NiSiS<sub>3</sub> in R-3, No. 148, (0001)-oriented surface / an ML model of the study of adsorption in HSE06+D4 (starting from r²SCAN+rVV10's structures) / energy of adsorption of oxygen from D4-corrected HSE06 2.72 eV
FeIn2B4 in Immm, (001) surface / ML-RPBE / RPBE ΔE<sub>ads</sub>(*O) 0.75 eV
HgMgS2 in P-4m2, (112) surface / ML-RPBE / RPBE ΔE<sub>ads</sub>(*H) 0.88 eV
PtB in Pnma, (210) surface / ML-r2SCAN / E<sub>ad</sub> of H using r²SCAN -0.50 eV